an ML model of a dielectric-dependent hybrid + spin-orbit coupling gives the K0.5Ag0.5NbO3/YScO3 heterojunction on K0.5Ag0.5TaO3(001) (remark: this method failed a lab check) a VBM of K0.5Ag0.5NbO3 relative to YScO3 of 0.43 eV.
ML-r2SCAN+rVV10 with HSE06 band edges predicts that P on S's site in Ga2SeS2 (space group Imm2) (remark: further charges may be stable) has an E(0/-) - E_VBM of 0.71 eV.
ML-r2SCAN+rVV10 predicts that MgAl12Ge4O27 (space group P-3) has a shear modulus of elasticity of 146 GPa.
ML-r2SCAN gives nickel containing dissolved technetium at 850 kelvin a grain boundary segregation free energy of -0.22 eV.
ML-DD-RSH-CAM predicts that interstitial H in Cu4SnP10 (space group R3m) (remark: further charges may be stable) has an E(+/0) - E_VBM of 0.92 eV.
ML-r2SCAN+rVV10 with HSE06 band edges predicts that P63/mmc Ti2GaN(10-10) on Fm-3m NaCl(100) (remark: this method failed a lab check) has an n-SBH of 1.76 eV.
ML-r2SCAN gives Mn9V2Fe3Co12 (space group Pmmm) an ωp of 2.88 eV.
ML-r2SCAN+rVV10 gives C12H14F3NO4SSn (space group P-1) a shear modulus of elasticity of 5.6 GPa.
ML-HSE06 predicts that Bi2In2Te5 (space group P-3m1) has an estimated bandgap energy of 0.00 eV.
ML-r2SCAN+rVV10 predicts that Fm-3m Li2Se(110) on C2/c Ba2ZnO3(001) (remark: this method failed a lab check) has a work of separation of 0.94 J/m².
ML-r2SCAN+rVV10 with HSE06 band edges gives P vacancy in CsYP2Se5S2 (space group C2) (in the growth that favours it most) (remark: further charges may be stable) a defect formation energy at mid-gap of 1.69 eV.
ML-r2SCAN+rVV10 with HSE06 band edges gives Ti(10-10) on a Ba2CaWO6(110) substrate (remark: this method failed a lab check) an n-SBH of 0.37 eV.